Properties predicted by machine learning:

The In–P antisite pair in BaInP<sub>2</sub>N<sub>5</sub> (No. 19) (charge: 0) was studied in ML-r²SCAN, where its energy to exchange two nearby atoms equals 4.18 eV. the 1L-Bi<sub>2</sub>Se<sub>3</sub>/NbS<sub>2</sub> interface was studied in ML-r²SCAN+rVV10, where its unrelaxed work of separation equals 0.27 J/m². Within ML-r²SCAN, the (301) face of CaAu<sub>3</sub>Sn<sub>2</sub> (No. 62) is found to have a surface energy of 0.67 J/m². AlAs0.8125P0.1875/Al0.5625Ga0.4375P on In0.8125Ga0.1875P(001) was studied in ML-HSE06 + SOC (remark: this method failed a lab check), where its electron barrier from the first layer into the second equals -0.14 eV. Ba2SnSeS3 (Ama2) was studied in ML-HSE, where its estimated band gap equals 3.40 eV. Within ML-HSE06 + SOC, the junction between Ga<sub>0.875</sub>In<sub>0.125</sub>As and In<sub>0.125</sub>Al<sub>0.1875</sub>Ga<sub>0.6875</sub>As<sub>0.75</sub>Sb<sub>0.25</sub> on AlP<sub>0.625</sub>Sb<sub>0.375</sub>(001) (remark: this method failed a lab check) is found to have an electron barrier from the first layer into the second of 0.26 eV. Within ML-r²SCAN, Sr2Zr11ZnB2Bi2 (I4/mmm) is found to have a shear modulus of 41.9 GPa. amorphous B<sub>0.55</sub>Si<sub>0.29</sub>Mg<sub>0.16</sub>O<sub>1.565</sub> was studied in ML-r²SCAN (remark: a learned potential made the glass), where its static dielectric constant equals 4.46. The (100) face of TiSeTe (No. 29) was studied in ML-r²SCAN+rVV10, where its surface energy equals 0.24 J/m². Cd<sub>2</sub>GaNi<sub>6</sub>B<sub>7</sub>O<sub>20</sub> (No. 1) was studied in ML-r²SCAN+U, where its hole mass equals 7.6 m_e. Within ML-r²SCAN, InAsO<sub>3</sub> (No. 160) is found to have a formation energy of -1.52 eV per atom. Within ML-r²SCAN+rVV10, PtRh<sub>3</sub>Te<sub>8</sub> (No. 12) is found to have a bulk modulus of 62 GPa. amorphous B69C28N3 at 2.312 g/cm³ was studied in ML-r²SCAN+rVV10 (remark: a learned potential made the glass), where its formation energy equals 0.25 eV/atom. Bi3S2SbO12 (P1) was studied in ML-r²SCAN+rVV10, where its mean electron effective mass equals 1.40 electron masses. Within ML-r²SCAN, the (20-1) surface of Li2HgSnTeS3 (Cm) is found to have a surface energy of 0.35 J/m². amorphous Ge68In16Te16 was studied in ML-r²SCAN+rVV10 (remark: a learned potential made the glass), where its Young's modulus equals 58 GPa.